Estimates for ideal, clean interfaces

[ML-r2SCAN+rVV10] cubic LaPd3 (110)/B20 PdGa (110) junction: work of separation = 3.06 J/m²
[ML-r2SCAN+rVV10] CaFe2O4-type SrY2O4 (001)/cubic C (110) junction: work of separation = 1.58 J/m²
[ML-r2SCAN+rVV10] P42/mnm Ti2N(110) on R-3m RbYS2(0001) (remark: this method failed a lab check: work of separation): work of separation = 0.8 J/m²
[ML-r2SCAN+rVV10] Pt3Sn (111)/WO2 (111) (tugarinovite structure) (remark: this method has passed no lab check, and failed one on pairs that react): work of separation = 1.83 J/m²
[ML-r2SCAN+rVV10] rhombohedral Ti2O3 (11-20)/orthorhombic BeSiN2 (100) junction (remark: this method failed a lab check: work of separation): work of separation = 2.91 J/m²
[ML-r2SCAN+rVV10] cubic NiAl (110)/tetragonal Si3Ge (112) [diamond structure (110)] junction (remark: this method failed a lab check: work of separation): work of separation = 2.47 J/m²
[ML-r2SCAN+rVV10] hexagonal Zr5Ge3 (0001)/TiSi2-type RuAl2 (001) junction (remark: this method failed a lab check: work of separation): work of separation = 2.83 J/m²
[ML-r2SCAN+rVV10] bcc Li (111)/antifluorite Na2O (111) junction (remark: this method failed a lab check: work of separation): work of separation = 0.75 J/m²
[ML-r2SCAN+rVV10] hexagonal Zn (0001)/orthorhombic K2PtS2 (011) junction (remark: this method failed a lab check: work of separation): work of separation = 0.57 J/m²
[ML-r2SCAN+rVV10] tetragonal Hf3Te2 (001)/hexagonal CdSe (11-20) junction (remark: this method failed a lab check: work of separation): work of separation = 0.29 J/m²
[ML-r2SCAN+rVV10] monoclinic In2Ge2O7 (010)/monoclinic Zn2V2O7 (021) junction: work of separation = 0.45 J/m²
[ML-r2SCAN+rVV10] antiperovskite Ti3AlN (110)/hexagonal InGaO3 (10-10) junction (remark: this method failed a lab check: work of separation): work of separation = 3.29 J/m²
[ML-r2SCAN+rVV10] cubic NbO (100)/orthorhombic CaCl2 (100) junction (remark: this method failed a lab check: work of separation): work of separation = 0.85 J/m²
[ML-r2SCAN+rVV10] trigonal Sb2Te (0001)/orthorhombic Cu2SnTe3 (101) junction: work of separation = 0.5 J/m²
[ML-r2SCAN+rVV10] α-Pt2Si (112)/cubic CoGa (110) junction: work of separation = 3.42 J/m²
[ML-r2SCAN+rVV10] cubic ScAl3 (110)/tetragonal AlInP2 (112) [zincblende (110)] junction (remark: this method failed a lab check: work of separation): work of separation = 1.82 J/m²